Surrogate-model predictions.

According to ML-DD-RSH-CAM, Cr on the Ta site in Ta6O13(SO3)2 (space group P6_3/m) (remark: further charges may be stable) has a (0/1+) CTL above the VBM of 0.6 eV.

According to ML-DD-RSH-CAM, Br vacancy in Ge(SBr3)2 (space group P21/c) (remark: further charges may be stable) has a (0/1+) CTL above the VBM of 2.0 eV.

At the ML-HSE06 level, P vacancy in Al14As3P11 (space group P3) (remark: further charges may be stable) shows a (0/1+) CTL above the VBM of 1.6 eV.

According to ML-r²SCAN+rVV10 with HSE06 band edges, Ge on the Li site in Li2SeS2 (space group Cc) (remark: further charges may be stable) has a (0/1+) CTL above the VBM of 1.6 eV.